Approximate values: calculated results with some random noise added.

Entry for As on Ga's site next to S on As's site in zinc-blende GaAs (F-43m): approximate HSE06 pairing energy for neutral pair from neutral constituents (> 0 is attractive) = about 1.01 eV.
Q: What is the approximate r2SCAN ΔEm ([0 0 1] direction) for interstitial W diffusion in zircon-type ZrSiO4 (I4_1/amd, No. 141, +2 charge state, unpaired electrons: 2) (remark: If the spin changes on the way, to 0 unpaired electrons, the barrier in r2SCAN could be as low as 0.99 eV; If the spin changes on the way, to 0 unpaired electrons, the barrier in HSE06 could be as low as 1.05 eV)? A: 0.71 eV.
We report the approximate HSE06 migration energy for two-dimensional diffusion in the (0 0 1) plane for the Si–vacancy pair moving on the Al sublattice in corundum alumina (R-3c, No. 167, -2 charge state) as about 2.6 eV.
The energy of segregation from the silicon interior to the interface that approximate r2SCAN assigns to the GaP/Si(001) heterojunction with Li incorporated interstitially at the interface (1.69×10¹⁴ per cm²) is about 0.0 eV.
In the case of the selenium dopant replacing silicon at site 1 of atomic plane 1 (coordinated by 4 Si) at the interface between silicon and amorphous Ni0.50Si0.50, sample 3, the electron injection barrier shift from approximate HSE06+SOC is -0.67 eV.
As for Ga on Mg's site next to N on O's site in MgO (Fm-3m) (remark: Ga_Mg–N_O(+4) may not be converged), the metastable transition level ε(4+/3+) measured from the VBM with approximate HSE06 comes out at about 0.55 eV.
This section concerns a largely disordered AlPt gate on amorphous HfO2, interfacial oxygen 2 nm⁻² (remark: a learned potential made the glass), whose rigid work of separation in approximate r2SCAN is about 3.2 J m-2.
Method: approximate PBE0; property: transition level ε(0/-) measured from the VBM; structure: Ag replacing Zn (Ag_Zn) in wurtzite zinc oxide (P6_3mc, No. 186); value: 1.98 eV.
For a Pa-3 SrN2O6 (110)/P-4m2 InGaSb2 (100) [zincblende (110)] stack, approximate r²SCAN+rVV10 with HSE06 band edges gives the conduction band offset (SrN2O6 relative to InGaSb2) as 0.20 eV.
For the valence band offset (AlInAs2 relative to Li3TaO4) for a P-4m2 AlInAs2 (001) [zincblende (100)]/C2/c Li3TaO4 (001) stack, the approximate r²SCAN+rVV10 with HSE06 band edges value is about 3.50 eV.
Going by approximate HSE06, the migration barrier in all three dimensions for interstitial Li diffusion in 3C-silicon carbide (F-43m, No. 216, +1 charge state) should be about 1.76 eV.
The approximate r²SCAN+rVV10 with HSE06 band edges prediction for the electron barrier height of Fm-3m LaBi(100) on P2/c MgWO4(010) (remark: this method failed a lab check: a barrier's change between two metals on one substrate) is -0.2 eV.
This section concerns GaN/Al0.1875Ga0.8125N on GaN(0001), whose conduction band offset (Al0.1875Ga0.8125N relative to GaN) in approximate HSE06+SOC is 0.28 eV.
Approximate r²SCAN+rVV10 | the Au (111)–SnS2 monolayer interface | unrelaxed W_sep | about 0.70 J m-2
For the valence band offset (In0.3125Al0.6875As0.875Sb0.125 relative to In0.1875Al0.8125As0.75Sb0.25) of the In0.3125Al0.6875As0.875Sb0.125/In0.1875Al0.8125As0.75Sb0.25 heterojunction on InP(001), approximate HSE06+SOC yields -0.08 eV.
